Estimates, from a fitted model

Columns: ML-estimated average atomic volume [Å³/atom]; ML-estimated Young's modulus E [GPa]
Lu2CsPSeO5: 17.8, 75
Ca2Cr2H2O9: 12.8, 57
BiO5PZn: 12.9, 100
Zn1.49Fe0.51CrO4: 10.4, 190
Cu2.8Ag0.2SbSe4: 23, 56
HfInSe: 21, 130
potassium hexachlorotungstate(IV) (K2WCl6): 26, 20
GaH11C4S2O2: 10.8, 16
Er2Mn3Si7Pd9: 15.3, 150
SnInPd2: 17.4, 80
Tl2Mo3Br9: 31, 17
Fe5V3TlO13: 11.7, 140
NiCuO3: 9.5, 160
Cr4Er3Te3As5: 21, 100
Ru3HgCsN3O3: 16.3, 100
Sr0.75Ba0.25PSe3: 27, 39
Co0.66Al2.34O4: 9.4, 290
Sm2ZnSe2O14Te2: 14.3, 80
BaCoSb2O7: 13.2, 130
TaAlEr: 21, 140
ZrS0.11O1.89: 11.9, 220
YbP12Ru4: 15.1, 230
Ga10Ba11: 34, 36
V3CdTlO9: 15.7, 58
GaSrF5: 13.5, 69
ZrAg2TeS6: 23, 41
V3TlSrRb2O10: 17.8, 45
FeSc2NdTe3Se3: 25, 64
NdKO2: 17.7, 120
C2Co0.5Ni0.5N2: 16.1, 47
LaGe4Ir4: 17.5, 170
SnNaSO4F: 14.8, 38